Neural-network predictions for real and hypothetical materials (not first-principles results)

When the (041) surface of TiSnO4 in Cmmm is calculated with ML-DFT (r2SCAN), the IP is 7.60 eV. When the (11-21) surface plane of LiInC in P63mc, #186 is calculated with ML-DFT (r2SCAN), the IP is 3.57 eV.